Output of a DFT surrogate for possibly hypothetical materials (not first-principles results).

Calculations on BaMg2Sb2 in #164 with ML-r2SCAN yield a high-frequency dielectric constant of 8.8.
With ML-HSE06, we obtain for orthorhombic holmium aluminate a high-frequency dielectric constant of 3.69.
Calculations on ErAsTe in Pnma with ML-r2SCAN yield a high-frequency dielectric constant of 19.3.
With ML-r2SCAN, we obtain for Ga4Hf3Sn2O16 in P-1 a high-frequency dielectric constant of 4.03.
With ML-r2SCAN and r2SCAN+rVV10, we obtain for Bi2Na2S6Se2Sn2Sr in #21 a high-frequency dielectric constant of 8.7.
With ML-r2SCAN, we obtain for CrMgO7P2 in #2 a high-frequency dielectric constant of 2.93.
Calculations on CoGaNa2O4 in #166 with ML-r2SCAN+U yield a high-frequency dielectric constant of 4.11.
With ML-HSE06, we obtain for Fe3H6KO14S2 in #166 a high-frequency dielectric constant of 3.07.
Calculations on K2NaYF6 in Fm-3m with ML-HSE06 yield a high-frequency dielectric constant of 1.92.
Calculations on Al3As5In2 in #44 with ML-r2SCAN yield an electronic part of the relative permittivity at the r²SCAN level of 9.5.
With ML-HSE06, we obtain for Al6F27RbSi2 in #194 a high-frequency dielectric constant of 1.86.
Calculations on HfO(SO4) (hafnium oxysulfate) in #62 with ML-HSE06 yield a high-frequency dielectric constant of 2.78.
With ML-HSE06, we obtain for MnAlF5·2H2O in #74 a high-frequency dielectric constant of 2.03.
With ML-HSE06, on the structure from r2SCAN0, we obtain for Ag3MgO6Zn3 in #65 a high-frequency dielectric constant (HSE06) of 6.57.
With ML-r2SCAN, we obtain for GdOF in R-3m a high-frequency dielectric constant of 3.41.
Calculations on AgCrS2 (silver chromium disulfide) in #166 with ML-r2SCAN yield a high-frequency dielectric constant of 8.7.